Calculated results with some random noise added

compound; symmetry; case; theory; remark; result
o-HfO2; Pca21; nearest-neighbor pair of Sc replacing a Hf atom and Sc on the Hf site; approximate HSE06; "the host may rearrange around Sc_Hf–Sc_Hf(+1); the host may rearrange around Sc_Hf(+1)"; binding energy evaluated at the host's own trapped hole's level 1.16 eV
zinc-blende SiC; -; nearest-neighbor pair of a missing Si atom and a C atom occupying a Si site; approximate HSE06; "C_Si–v_Si can rearrange into a lower defect; v_Si can rearrange into a lower defect"; energy released by the reaction C_Si(0) + v_Si(-1) → C_Si–v_Si(-1) 0.38 eV
monoclinic ZrO2; P21/c; extra O atom between lattice sites next to the H interstitial; approximate HSE06; -; energy gain upon H_i(+1) + O_i(-2) → H_i–O_i(-1) 0.92 eV
alpha-Al2O3; -; Ca_Al-V_O complex; approximate HSE06; -; association energy for Ca_Al(-1) + v_O(+2) → Ca_Al–v_O(+1) 1.99 eV